These calculated values have been blurred a little, so none is exact.

Our approximate r2SCAN (VASP, relaxed) estimate of the ΔE_seg (bulk reference) for Sb in a void of the film (site 3, with 4 Ti, 1 Ge and 3 Si as neighbours) at a contact of amorphous Ti0.62(Si,Ge)0.38 on Si0.5Ge0.5, sample 4 is -1.80 eV.
Approximate r2SCAN (VASP, relaxed) puts the ΔE_seg (bulk reference) for B_Si at the a-Zr0.50Si0.50/Si contact (plane 3, site 3, 4 Si neighbours, sample 1) at -0.4 eV.
For reference, the approximate HSE06 (VASP, unrelaxed, k points: 4) ΔE_seg (bulk reference) for As for Ge in plane 3 (site 1, with 4 Ge as neighbours) at a contact of amorphous Ti0.50Ge0.50 on Ge, sample 2 is about -0.5 eV.
[approximate r2SCAN (VASP, relaxed)] The ΔE_seg (bulk reference) for C in a void of the film (site 1, with 2 Ti and 2 Si as neighbours) at a contact of amorphous Ti0.50Si0.50 on Si, sample 7 is about -1.18 eV.
As for As_Ge at the a-Ti0.50Ge0.50/Ge contact (plane 3, site 1, 4 Ge neighbours, sample 2), the ΔE_seg (bulk reference) with approximate r2SCAN (Ansatz, on VASP's structure) comes out at about -0.60 eV.
Using approximate r2SCAN (VASP, relaxed), we find that the ΔE_seg (bulk reference) for a substitutional selenium impurity at the amorphous-Ti0.50Si0.50-on-Si contact (sample 14, atomic plane 2, Si site 2, first shell of 2 Ti and 3 Si) is about -2.00 eV.
In the case of In_Si at the a-Ti0.33Si0.67/Si contact (plane 2, site 1, 4 Si neighbours, sample 4), the ΔE_seg (bulk reference) from approximate r2SCAN (VASP, relaxed, spin orbit: False) is -0.2 eV.
In the case of B_Si at the a-Ni0.50Si0.50/Si contact (plane 3, site 2, 4 Si neighbours, sample 3), the ΔE_seg (bulk reference) from approximate HSE06 + SOC is about -0.03 eV.
Within approximate r2SCAN (VASP, relaxed), the ΔE_seg (bulk reference) for wide sample 9 of the a-Ti0.50(Si,Ge)0.50/Si0.5Ge0.5 interface with the Ge atom at film site 5 replaced by Sb (coordination shell of 2 Ti, 2 Ge and 2 Si) comes to -1.20 eV.
Checked the approximate r2SCAN (Ansatz, unrelaxed, spin orbit: False) ΔE_seg (bulk reference) for In for Ge in plane 2 (site 4, with 2 Ge and 2 Si as neighbours) at a contact of amorphous Ti0.33(Si,Ge)0.67 on Si0.5Ge0.5, sample 3 and got about -0.35 eV.
Going by approximate r2SCAN (VASP, relaxed), the ΔE_seg (bulk reference) for a-Ti0.50(Si,Ge)0.50/Si0.5Ge0.5 (contact sample 3, dopant: B on Ge, plane 3, site 3, NN: 2 Ge, 2 Si) should be -0.29 eV.
Property: ΔE_seg (bulk reference); system: an amorphous Ti0.50Si0.50 contact on Si (sample 23) with S at void site 1 of the film, next to 2 Ti and 3 Si atoms; approximate r2SCAN (VASP, relaxed) value: about -3.6 eV.
For the ΔE_seg (bulk reference) for P-doped a-Ti0.62(Si,Ge)0.38/Si0.5Ge0.5 contact sample 1 (dopant on Si site 1, plane 4, coordination: 2 Ge + 2 Si), the approximate HSE06 + SOC value is -0.4 eV.
Evaluating the ΔE_seg (bulk reference) for P_Si at the a-Co0.50Si0.50/Si contact (plane 4, site 1, 4 Si neighbours, sample 2) with approximate r2SCAN (VASP, relaxed, k points: 4) gives about -0.8 eV.
Question: For S-doped a-Ti0.33(Si,Ge)0.67/Si0.5Ge0.5 contact sample 4 (dopant on Si site 1, plane 2, coordination: 1 Ge + 3 Si), what is the ΔE_seg (bulk reference) in approximate HSE06 + SOC? Answer: about -1.72 eV.
Checked the approximate HSE06 + SOC ΔE_seg (bulk reference) for B for Si in plane 2 (site 1, with 2 Ge and 2 Si as neighbours) at a contact of amorphous Ti0.33(Si,Ge)0.67 on Si0.5Ge0.5, sample 2 and got about -0.3 eV.
We report the approximate HSE06 + SOC ΔE_seg (bulk reference) for B for Si in plane 5 (site 2, with 4 Si as neighbours) at a contact of amorphous Ti0.33Si0.67 on Si, sample 4 as about -0.18 eV.
The approximate r2SCAN (VASP, relaxed) data give the ΔE_seg (bulk reference) for Sn for Si in plane 1 (site 3, with 4 Ti and 2 Si as neighbours) at a contact of amorphous Ti0.50Si0.50 on Si, sample 14 as -0.1 eV.
